Estimated by a model fitted to DFT

* WSe2 (P63/mmc), diffusing Cu interstitials in the +1 charge state, bulk 2H: ML-HSE06 activation energy for migration 0.58 eV
* zinc-blende GaSb, extra, interstitial Cu atom beside Sb replacing a Ga atom: ML-HSE06 (remark: shallow levels aren't counted) location of ε(+3/+2) above the valence band edge 0.03 eV
* wurtzite AlN (P63mc), Ti_Al substitutional defect as a nearest neighbour of a single In atom replacing Al: ML-estimated HSE06 association energy for In_Al(0) + Ti_Al(-1) → In_Al–Ti_Al(-1) 0.08 eV
* Si2N2O (Cmc21), Ge on Si's site next to Zn on Si's site: ML-predicted HSE06 defect-pair binding energy for Ge_Si(0) + Zn_Si(-2) → Ge_Si–Zn_Si(-2) 0.06 eV